# Predictions of a model fitted to DFT for materials that may not exist (not calculations)

ML-r2SCAN+rVV10 run on amorphous Se0.88Pb0.12 (remark: a learned potential made the glass) finished: formation energy relative to the pure elements = 0.01 eV per atom
ML-r2SCAN+rVV10 run on amorphous Ga0.55Nb0.36Zr0.09O1.9 (remark: a learned potential made the glass) finished: formation energy relative to the pure elements = -2.50 eV per atom
ML-r2SCAN+rVV10 run on amorphous Zr0.78Al0.22Ox (remark: a learned potential made the glass) finished: formation energy relative to the pure elements = -3.57 eV per atom
ML-r2SCAN+rVV10 run on amorphous Se89Co11 oxide (remark: a learned potential made the glass) finished: formation energy relative to the pure elements = -1.09 eV per atom
ML-DFT (r2SCAN) run on amorphous Mn0.51Sc0.22Co0.16Se0.11 (remark: a learned potential made the glass) finished: formation energy relative to the pure elements = -0.20 eV per atom
ML-r2SCAN+rVV10 run on amorphous Ga0.65Bi0.19Zn0.09Sn0.07O1.49 (remark: a learned potential made the glass) finished: formation energy relative to the pure elements = -1.84 eV per atom
ML-DFT (r2SCAN) run on amorphous N0.57Ge0.43 (remark: a learned potential made the glass) finished: formation energy relative to the pure elements = -0.20 eV per atom
ML-r2SCAN+rVV10 run on amorphous Ta0.62N0.23C0.09H0.06 (2.353 g/cm3) (remark: a learned potential made the glass) finished: formation energy relative to the pure elements = -0.47 eV per atom
ML-r2SCAN+rVV10 run on amorphous P0.45Te0.24Hf0.16Se0.15 (remark: a learned potential made the glass) finished: formation energy relative to the pure elements = -0.34 eV per atom
ML-r2SCAN+rVV10 run on amorphous In0.38Al0.27Ga0.2Sn0.15O1.58 (remark: a learned potential made the glass) finished: formation energy relative to the pure elements = -2.19 eV per atom
ML-r2SCAN+rVV10 run on amorphous Ga0.36Pb0.34Bi0.3O1.33 (remark: a learned potential made the glass) finished: formation energy relative to the pure elements = -1.53 eV per atom
ML-r2SCAN+rVV10 run on amorphous Zr8Ag5Se87 (remark: a learned potential made the glass) finished: formation energy relative to the pure elements = -0.09 eV per atom
ML-r2SCAN+rVV10 run on amorphous Si0.36K0.33B0.31O1.35 (remark: a learned potential made the glass) finished: formation energy relative to the pure elements = -2.67 eV per atom
ML-r2SCAN+rVV10 run on amorphous SiBH (atomic ratio Si:B:H = 63:35:2, 2.265 g/cm3) (remark: a learned potential made the glass) finished: formation energy relative to the pure elements = 0.31 eV per atom
ML-r2SCAN+rVV10 run on amorphous Se0.41Te0.3Ge0.29 (remark: a learned potential made the glass) finished: formation energy relative to the pure elements = -0.09 eV per atom
ML-r2SCAN+rVV10 run on amorphous S55La37Hf8 oxide (remark: a learned potential made the glass) finished: formation energy relative to the pure elements = -2.75 eV per atom
ML-r2SCAN+rVV10 run on amorphous YLaOx (Y:La = 85:15) (remark: a learned potential made the glass) finished: formation energy relative to the pure elements = -3.77 eV per atom
ML-r2SCAN+rVV10 run on amorphous silicon boron oxynitride (Si0.57B0.43O0.856N0.62) (remark: a learned potential made the glass) finished: formation energy relative to the pure elements = -1.94 eV per atom
ML-r2SCAN+rVV10 run on amorphous Nb0.26Ta0.26Ba0.26In0.22O1.89 (remark: a learned potential made the glass) finished: formation energy relative to the pure elements = -2.89 eV per atom
ML-r2SCAN+rVV10 run on amorphous Se0.5Ga0.26Ge0.15Sb0.09 (remark: a learned potential made the glass) finished: formation energy relative to the pure elements = -0.37 eV per atom
ML-r2SCAN+rVV10 run on amorphous Si0.59Al0.36Ca0.05O1.77 (remark: a learned potential made the glass) finished: formation energy relative to the pure elements = -3.06 eV per atom
ML-DFT (r2SCAN) run on amorphous Mn36Co17B30P17 (remark: a learned potential made the glass) finished: formation energy relative to the pure elements = -0.16 eV per atom
ML-r2SCAN+rVV10 run on amorphous Mo91Y9 oxynitride with 33% N (remark: a learned potential made the glass) finished: formation energy relative to the pure elements = -1.89 eV per atom
ML-r2SCAN+rVV10 run on amorphous Hf75Zr18Ti7 oxide (remark: a learned potential made the glass) finished: formation energy relative to the pure elements = -3.69 eV per atom
ML-DFT (r2SCAN) run on Fe0.52Mn0.24Ta0.16Mo0.08 glass (remark: a learned potential made the glass) finished: formation energy relative to the pure elements = 0.20 eV per atom
ML-r2SCAN+rVV10 run on amorphous Si0.273C0.727:H (34 at.% H, 1.998 g/cc) (remark: a learned potential made the glass) finished: formation energy relative to the pure elements = 0.19 eV per atom
ML-DFT (r2SCAN) run on Ni0.69Mo0.23Hf0.08 glass (remark: a learned potential made the glass) finished: formation energy relative to the pure elements = 0.00 eV per atom
ML-r2SCAN+rVV10 run on amorphous Ta0.47Ti0.36Ge0.17O2.23 (remark: a learned potential made the glass) finished: formation energy relative to the pure elements = -2.90 eV per atom
ML-r2SCAN+rVV10 run on amorphous Si0.71Ta0.29O2.15 (remark: a learned potential made the glass) finished: formation energy relative to the pure elements = -2.98 eV per atom
ML-r2SCAN+rVV10 run on amorphous Ta64Cu36 oxide (remark: a learned potential made the glass) finished: formation energy relative to the pure elements = -2.63 eV per atom
ML-r2SCAN+rVV10 run on amorphous N0.34Si0.32B0.21Ga0.13 (2.286 g/cm3) (remark: a learned potential made the glass) finished: formation energy relative to the pure elements = -0.47 eV per atom
ML-r2SCAN+rVV10 run on amorphous In57Ni29W14 oxide (remark: a learned potential made the glass) finished: formation energy relative to the pure elements = -1.84 eV per atom